Output of a DFT surrogate for known or invented materials.

With ML-r2SCAN, we obtain for CsIO4 [I4_1/a, no. 88] (at 300 kelvin) a lattice thermal conductivity along the c axis of 0.71 W/(m·K).

With ML-r2SCAN, we obtain for AuMgF6 [P-1] (at 300 K) a lattice thermal conductivity along the c axis of 6.5 W/(m·K).

Calculations on CsScHgTe3 [Cmcm, no. 63] (at 300 kelvin) with ML-r2SCAN+rVV10 yield a lattice thermal conductivity along the c axis of 1.00 W/(m·K).

With ML-r2SCAN+U, we obtain for Li2Ta2FeCu7O12 [P2_1, no. 4] (at 300 kelvin) a lattice thermal conductivity along the c axis of 3.42 W/(m·K).

With ML-r2SCAN, we obtain for SO3 [P6_3, no. 173] (at 300 kelvin) a lattice thermal conductivity along the c axis of 3.04 W/(m·K).

With ML-r2SCAN+rVV10, we obtain for Ba3TaAs3O [Pnma, no. 62] (at 300 kelvin) a lattice thermal conductivity along the c axis of 1.64 W/(m·K).

Calculations on CaCd4O5 [P3m1, no. 156] (at 300 kelvin) with ML-r2SCAN yield a lattice thermal conductivity along the c axis of 5.0 W/(m·K).

Calculations on K3Gd3B4C12S3O27 [Cmcm, no. 63] (at 300 kelvin) with ML-r2SCAN yield a lattice thermal conductivity along the c axis of 1.05 W/(m·K).

With ML-r2SCAN, we obtain for Na2O2 [P-62m, no. 189] (at 300 kelvin) a lattice thermal conductivity along the c axis of 5.3 W/(m·K).

Calculations on FeBr2 [P-3m1, no. 164] (at 300 kelvin) with ML-r2SCAN+U+rVV10 yield a lattice thermal conductivity along the c axis of 0.78 W/(m·K).

Calculations on BaCuYS3 [Cmcm] (at 300 K) with ML-r2SCAN yield a lattice thermal conductivity along the c axis of 2.19 W/(m·K).

Calculations on Rb3(CF3)2 [P-1, no. 2] (at 300 kelvin) with ML-r2SCAN+rVV10 yield a lattice thermal conductivity along the c axis of 0.66 W/(m·K).

Calculations on Na2Se2 [P-62m] (at 300 K) with ML-r2SCAN yield a lattice thermal conductivity along the c axis of 1.45 W/(m·K).

Calculations on BaAs [P-62m, no. 189] (at 300 kelvin) with ML-r2SCAN+rVV10 yield a lattice thermal conductivity along the c axis of 2.49 W/(m·K).

With ML-r2SCAN, we obtain for SmY2O4Br [P4/mmm, no. 123] (at 300 kelvin) a lattice thermal conductivity along the c axis of 1.61 W/(m·K).

With ML-r2SCAN, we obtain for Dy3CuSiS7 [P6_3, no. 173] (at 300 kelvin) a lattice thermal conductivity along the c axis of 2.43 W/(m·K).

Calculations on Ca3Tl3Fe2HgS8 [Pm, no. 6] (at 300 kelvin) with ML-r2SCAN yield a lattice thermal conductivity along the c axis of 0.40 W/(m·K).

Calculations on LaHfTaO6 [P4_2nm, no. 102] (at 300 kelvin) with ML-r2SCAN yield a lattice thermal conductivity along the c axis of 4.0 W/(m·K).

Calculations on Y3GaO6 [Cmc2_1, no. 36] (at 300 kelvin) with ML-r2SCAN yield a lattice thermal conductivity along the c axis of 7.3 W/(m·K).

Calculations on KPtReO6 [P312, no. 149] (at 300 kelvin) with ML-r2SCAN yield a lattice thermal conductivity along the c axis of 1.00 W/(m·K).

Calculations on KNdS2 [R-3m] (at 300 K) with ML-r2SCAN+rVV10 yield a lattice thermal conductivity along the c axis of 2.55 W/(m·K).

Calculations on Li12BiNb3O16 [R3m, no. 160] (at 300 kelvin) with ML-r2SCAN yield a lattice thermal conductivity along the c axis of 2.69 W/(m·K).

With ML-r2SCAN, we obtain for LiReO4 [I4_1/a, no. 88] (at 300 kelvin) a lattice thermal conductivity along the c axis of 1.06 W/(m·K).

Calculations on Sr2Zr2Nb8O19 [P-1] (at 300 K) with ML-r2SCAN yield a lattice thermal conductivity along the c axis of 3.54 W/(m·K).

With ML-r2SCAN, we obtain for ordered Ba0.5Sr0.5SbSe1.5S1.5 [P2_1/c, no. 14] (at 300 kelvin) a lattice thermal conductivity along the c axis of 0.68 W/(m·K).

With ML-r2SCAN, we obtain for ordered Mg0.4Cd1.6SO [R3m, no. 160] (at 300 kelvin) a lattice thermal conductivity along the c axis of 2.42 W/(m·K).

With ML-r2SCAN, we obtain for YMgLaS4 [Imma, no. 74] (at 300 kelvin) a lattice thermal conductivity along the c axis of 5.2 W/(m·K).

Calculations on C22H24N4NiO8 [P-1] (at 300 K) with ML-r2SCAN+rVV10 yield a lattice thermal conductivity along the c axis of 2.33 W/(m·K).

With ML-r2SCAN, we obtain for Cu2CdGeTeS3 [Cm, no. 8] (at 300 kelvin) a lattice thermal conductivity along the c axis of 3.50 W/(m·K).

Calculations on Ag2ZrO3 [Pnma] (at 300 K) with ML-r2SCAN yield a lattice thermal conductivity along the c axis of 1.26 W/(m·K).

Calculations on Mg14ZnCoO16 [Pmmm, no. 47] (at 300 kelvin) with ML-r2SCAN+U yield a lattice thermal conductivity along the c axis of 28.2 W/(m·K).

Calculations on ZnFeHf4O10 [Amm2, no. 38] (at 300 kelvin) with ML-r2SCAN+U yield a lattice thermal conductivity along the c axis of 3.8 W/(m·K).